Machine-learning estimates, not calculations

According to surrogate r2SCAN+rVV10, an orthorhombic Ru₅Si₃ (100)/rutile-type IrO₂ (100) stack has a work per unit area to separate the interface into two free surfaces of 3.39 J m⁻². According to surrogate r2SCAN+rVV10, a tetragonal BaHI (001)/B1 MgO (100) stack has a work per unit area to separate the interface into two free surfaces of 0.23 J m⁻².